Surrogate-model predictions

crystal	functional	remark	ideal work of separation [J/m2]
P43212 Y2Ge2O7(001) deposited on Fm-3m Rb2PtCl6(100)	surrogate r2SCAN+rVV10	-	0.62
Im-3m Ta(100) deposited on C2/m MnPS3(001)	surrogate r2SCAN+rVV10	this method failed a lab check: work of separation	3.1